## MgCsSe3 (P-1), F on the Se site (F_Se)
ML-DD-RSH-CAM results
remark: further charges may be stable
acceptor level (0/-1) above E_v: 1.16 eV

## Al(110)/1L-MoSSe (Se side down)
ML-r2SCAN+rVV10 results
unrelaxed W_sep: 0.60 J/m²

## largely disordered Cr3Pb/HfO2 stack
ML-DFT (r2SCAN) results
remark: a learned potential made the glass; this method failed a lab check
effective workfunction Φ_eff: 4.04 eV

## Ti3C2Cl2/1L-ZrSe3
ML-r2SCAN+rVV10 with HSE06 band edges results
remark: this method failed a lab check
n-type Schottky barrier: 0.40 eV

## AlGa3Rh3 (R3m)
ML-DFT (r2SCAN) results
formation energy: -0.73 eV/atom

## monolayer MoS2 on Td-WTe2
ML-r2SCAN+rVV10 results
unrelaxed W_sep: 0.27 J/m²

## Ga3AgAs2S2(114) (P-4m2), from the bulk band edges
ML-r2SCAN+rVV10 results
ionisation energy: 5.32 eV

## YGa2(0001) (P6/mmm) on a SrIn2P2(0001) (P6_3/mmc) substrate
ML-r2SCAN+rVV10 with HSE06 band edges results
remark: this method failed a lab check
n-type Schottky barrier: 0.84 eV